Surrogate-model predictions

1. WS2 [P63/mmc], Ta in interstitial configuration with charge +2, bulk 2H: estimated r2SCAN migration barrier 1.54 eV
2. ZnSe [F-43m], Ru migration by the interstitial mechanism, zinc-blende, charge +2: ML-estimated r2SCAN rate-limiting migration barrier 1.01 eV